Calculated results with some random noise added

Formula & Space group & Case & Functional & Remark & Result \\
\hline
alpha-GaN & - & C substituting for Ga with a single Sc atom replacing Ga as its nearest neighbour & approximate HSE06 & - & binding energy evaluated at the conduction band's bottom 0.56 eV \\
HfZrO4 & Pc & complex of substitutional La on the Zr sublattice and Y in place of one Hf atom, an ordered alloy & approximate HSE06 & - & energy of the 0/-2 transition below the conduction band bottom 4.49 eV \\
polar orthorhombic HfO2 & - & F_O-Sr_Hf pair & approximate HSE06 & - & pair binding energy at total charge -1 0.64 eV \\
h-BN & P63/mmc & substitutional O on the N site next to a vacancy left by a missing B atom & approximate HSE06 & v_B(-3) may not be converged; v_B can rearrange into a lower defect & complex binding energy, O_N(+1) + v_B(-3) → O_N–v_B(-2) 5.77 eV \\
C-type Y2O3 & - & nearest-neighbor pair of a H atom at an interstitial site and a vacant O site & approximate HSE06 & - & binding energy associated with v_O(-1) + H_i(-1) → v_O–H_i(-2) -0.29 eV \\
sapphire (Al2O3) & - & La atom occupying an Al site next to Zr substituting for Al & approximate HSE06 & - & binding energy (Fermi level at mid-gap) 0.35 eV \\
α-quartz SiO2 & P3221 & P on Si's site next to interstitial F & approximate HSE06 & the host may rearrange around P_Si–F_i(-2); F_i can rearrange into a lower defect & defect-pair binding energy for P_Si(-1) + F_i(-1) → P_Si–F_i(-2) 0.01 eV \\
4H-SiC & - & one Be atom in place of a host Si atom as a nearest neighbour of S on the C sublattice & approximate HSE06 & - & binding energy at E_F = the valence band's top 1.66 eV \\
zinc-blende CdTe & F-43m & Na on the Cd site paired with a Na atom occupying a Cd site & approximate HSE06 & a lower state of Na_Cd–Na_Cd(0) may be missing & transition level above valence band (0/-2) 0.26 eV \\
β-Si3N4 & - & P atom occupying a Si site paired with Si in place of one N atom & approximate HSE06 & P_Si–Si_N(-2) can rearrange into a lower defect; some electrons of P_Si–Si_N(-3) may be the host's own; P_Si–Si_N can rearrange into a lower defect & position of the -2/-3 level above the VBM 5.36 eV \\
beta-Ga2O3 & C2/m & Hf at a site normally held by Ga immediately neighbouring a single Li atom replacing Ga & approximate HSE06 & - & neutral-state association energy 3.99 eV \\
ZrO2 & P21/c & Cu migration by the interstitial mechanism, monoclinic, charge +2, unpaired electrons: 1 & approximate r2SCAN & - & migration energy (in all three dimensions) 2.48 eV \\